Estimates, from a fitted model

Columns: ML-estimated electrical resistivity [μΩ cm]; ML-estimated bulk modulus [gigapascals]; ML-estimated volume per atom [Å³]; ML-estimated thermal conductivity κ [W m⁻¹ K⁻¹]; ML-estimated enthalpy of formation ΔH_f [eV/atom]
hexagonal Sr3NaN (#194): 75 19.5 36.7 11 -0.40
PdW: 20.4 266 14.99 43 -0.02
SiGa2: 20.3 68 19.26 37 0.00
HfC2: 60 216 11.00 28 -0.48
Mo3Rh: 70 278 15.12 15 -0.04
Co2In8Se: 123 66 22.2 5.3 -0.18
BeRu2As2: 95 164 13.86 12 -0.38
Pt3ReSe7: 251 55 20.3 2.6 -0.34
Ba2La(CuO2)4: 217 106 13.81 3.5 -1.9
Cu0.04PdTe1.85Ce0.15: 113 70 24.4 7.2 -0.49
orthorhombic Ce2Mn5Pd2S2 (#44): 197 86 17.95 2.5 -0.8
barium monochloride: 29.4 31.2 32.5 27 -2.3
Dy2CdGe2: 63 82 22.1 14 -0.77
PrInSi2Cr2: 242 90 18.12 2.7 -0.42
Nb7Cr: 26.6 176 17.39 32 0.01
NdAl1.52Si0.48: 63 77 22.1 15 -0.67